# ML estimates for real and hypothetical materials (not calculations)

Zn4PSeSBr (I-4), (130) surface
functional: ML-r²SCAN+rVV10
surface energy: 0.66 J/m²

MgPdPt₂O₆ (Cmmm, orthorhombic), F_O
functional: ML-r²SCAN with HSE06 band edges
remark: further charges may be stable
transition level above valence band (+1/0): 1.29 eV

InAlP₂(001) with a WGe₂ overlayer
functional: ML-r²SCAN
interface energy: 1.24 J/m²

KCuPuS₃ (Cmcm, orthorhombic), (010) surface, from the bulk band edges
functional: ML-r²SCAN
ionization potential: 3.03 eV

a-Ga₂Sn₂O₇ on a GaAs substrate
functional: ML-r²SCAN with hybrid band edges
remark: a learned potential made the glass; this method failed a lab check
electron barrier: -0.91 eV

ZnTe(110) with a CuAl₂ overlayer
functional: ML-r²SCAN with HSE06 band edges
remark: this method failed a lab check
electron barrier: 1.02 eV

Li₄ThSe₄ (C2/m, monoclinic)
functional: ML-r²SCAN+rVV10
hole mass: 1.28 m_e

LaBN₂ (P31m, trigonal)
functional: ML-DD-RSH-CAM
predicted band gap: 3.23 eV

non-crystalline Si₀.₈₃Al₀.₁₂P₀.₀₅O₁.₉₇
functional: ML-r²SCAN+rVV10
remark: a learned potential made the glass
Young's modulus: 69 GPa

amorphous Ti50Cu35Ir12Co3
functional: ML-r²SCAN
remark: a learned potential made the glass; the modulus is about 15% above a fully relaxed glass's
Young's modulus: 106 GPa

Al2TaSbO8 (Imm2)
functional: ML-r²SCAN+rVV10, without spin-orbit coupling, averaged at 300 K, over all directions
mean hole mass: 1.78 mₑ

Cs3Hg2CdF9 (P-3m1), F and Cs on each other's sites, charge: 0
functional: ML-r²SCAN
energy to exchange two nearby atoms: 3.57 eV